# Learned estimates of DFT results for possibly hypothetical materials (not calculations)

Within ML-DFT-r2SCAN, the Mg-Co compound MgCo4 (space group P1) is found to have a resistivity–mean free path product along the worst axis of 15 ×10⁻¹⁶ Ω m². Within ML-r2SCAN+SOC, Al2BBiTe6 (space group C2/c) is found to have a CB spin splitting of 0 meV. Within ML-DFT-r2SCAN, the Al-Ti compound Al3Ti5 (space group Cmmm) is found to have an interband ε_2 at 1 eV of 41. RhSb/AlGaN2(0001) was studied in ML-r2SCAN with HSE06 band edges (remark: this method failed a lab check), where its p-type SBH equals 2.7 eV.